Rough figures, taken from calculations and perturbed at random

wurtzite GaN [P63mc], Mg on Ga's site next to P on N's site
functional: approximate HSE06 hybrid DFT
remark: Mg_Ga–P_N can rearrange into a lower defect
pairing energy (Mg_{Ga}⁻ + P_{N}⁰ → (Mg_{Ga}–P_{N})⁻, positive if bound): -0.32 eV

c-In₂O₃, pair made of a Hf dopant on an In site and H in an interstitial position
functional: approximate HSE06 hybrid DFT
pairing energy (neutral pair from neutral constituents, positive if bound): -0.15 eV

zinc-blende GaAs [F-43m], Se on As's site next to a vacancy of Ga
functional: approximate HSE06 hybrid DFT
remark: v_Ga can rearrange into a lower defect
pairing energy (Se_{As}⁺ + V_{Ga}²⁻ → (Se_{As}–V_{Ga})⁻, positive if bound): 1.26 eV

corundum (Al₂O₃), pair made of a Ca dopant on an Al site and a Hf dopant on an Al site
functional: approximate HSE06 hybrid DFT
pairing energy (Ca_{Al}⁻ + Hf_{Al}⁻ → (Ca_{Al}–Hf_{Al})²⁻, positive if bound): -0.13 eV

polar orthorhombic HfO₂ [Pca2₁], pair made of a Sc dopant on a Hf site and an O vacancy
functional: approximate HSE06 hybrid DFT
pairing energy (neutral pair from neutral constituents, positive if bound): 3.58 eV

rhombohedral LaAlO3 [R-3c], Ca on La's site next to N on O's site
functional: approximate HSE06 hybrid DFT
pairing energy (Ca_{La}⁻ + N_{O}⁻ → (Ca_{La}–N_{O})²⁻, positive if bound): -0.46 eV

hafnium zirconium oxide (HfZrO₄) [Pc], pair made of an Y dopant on a Zr site and an Y dopant on a Zr site, an ordered alloy
functional: approximate HSE06 hybrid DFT
remark: the host may rearrange around Y_Zr–Y_Zr(+1); the host may rearrange around Y_Zr(+1)
pairing energy (Y_{Zr}⁰ + Y_{Zr}⁺ → (Y_{Zr}–Y_{Zr})⁺, positive if bound): 0.99 eV

wurtzite ZnO, pair made of an In dopant on a Zn site and H in an interstitial position
functional: approximate HSE06 hybrid DFT
pairing energy (In_{Zn}⁺ + Hᵢ⁺ → (In_{Zn}–Hᵢ)²⁺, positive if bound): -0.38 eV

diamond-cubic Ge, pair made of an Al substitutional and F in an interstitial position
functional: approximate HSE06 hybrid DFT
pairing energy (Al_{Ge}⁻ + Fᵢ⁺ → (Al_{Ge}–Fᵢ)⁰, positive if bound): 1.28 eV

cubic diamond (C), pair made of a Sn substitutional and a native C interstitial
functional: approximate HSE06 hybrid DFT
remark: Sn_C–C_i(-1) may not be converged
pairing energy (Sn_{C}⁰ + Cᵢ⁻ → (Sn_{C}–Cᵢ)⁻, positive if bound): 3.26 eV

4H-SiC, pair made of a Mg dopant on a Si site and a native C interstitial
functional: approximate HSE06 hybrid DFT
remark: Mg_Si–C_i can rearrange into a lower defect
pairing energy (Fermi energy at the conduction band edge, positive if bound): -0.02 eV

2H-MoS2 [P63/mmc], Cl on S's site next to F on S's site
functional: approximate HSE06 hybrid DFT
pairing energy (neutral pair from neutral constituents, positive if bound): -0.25 eV